* TaV3InW2O17 [P1]: ML-r2SCAN+U and HSE06 low-frequency dielectric constant 18.6
* Sr3CdW2O11 [R-3c]: ML-DFT-HSE06 low-frequency dielectric constant 23.5
* DySbTeO6 [P-31c]: ML-r2SCAN+U and HSE06 low-frequency dielectric constant 20.4
* Ca3WO6 [R3]: ML-DFT-r2SCAN low-frequency dielectric constant 15.9
* Zr2TiS6 [C2/m]: ML-r2SCAN and r2SCAN+rVV10 low-frequency dielectric constant 80
* NaAlO2 [R-3m]: ML-DFT-r2SCAN low-frequency dielectric constant 8.2
* ordered Ba0.5Sr1.5Al2Te1.25S3.75 [C2/c]: ML-HSEsol low-frequency dielectric constant 11.8
* ZrTi2O6 [Pnma]: ML-DFT-HSE06 low-frequency dielectric constant 44.1
* MgLaO(BO3) [Pnma]: ML-DFT-r2SCAN low-frequency dielectric constant 12.7
* BaAg2Se2 [Pmn21]: ML-DFT-r2SCAN low-frequency dielectric constant 15.7
* LaMgB3O7 [Cmme]: ML-DFT-r2SCAN low-frequency dielectric constant 12.3
* Ba2DyMoO6 [C2/m]: ML-r2SCAN+U and HSE06 low-frequency dielectric constant 35.1
* MgHf(BO3)2 [Cm]: ML-DFT-HSE06 low-frequency dielectric constant 9.7
* BaSn2O3 [C2/c]: ML-DFT-r2SCAN low-frequency dielectric constant 16.3
* Be4Si2S7(SH)2 [Cmc21]: ML-DFT-r2SCAN low-frequency dielectric constant 6.37
* ordered BeSn0.5Si0.5P2 [P21]: ML-DFT-r2SCAN low-frequency dielectric constant 11.0
* Ca3Fe3TaSi2O14 [P321]: ML-r2SCAN+U, with HSE06's ε∞ low-frequency dielectric constant 24.9
* Ca2Al4Cd3Se12 [P1]: ML-r2SCAN and r2SCAN+rVV10 low-frequency dielectric constant 11.0
* GdNiB5O10 [P21/c]: ML-r2SCAN+U and HSE06 low-frequency dielectric constant 8.4
* CrMoO6 [Amm2]: ML-DFT-r2SCAN low-frequency dielectric constant 18.9
* ordered Ba0.75Sr0.25CdSO [C2]: ML-r2SCAN and r2SCAN+rVV10 low-frequency dielectric constant 13.8
* Ca2GeO3 [Cc]: ML-DFT-r2SCAN low-frequency dielectric constant 11.2
* MgCd2Te2Se [I-42d]: ML-r2SCAN and r2SCAN+rVV10 low-frequency dielectric constant 9.1
* Tl2TiHf3O9 [P63/m]: ML-DFT-r2SCAN low-frequency dielectric constant 40.7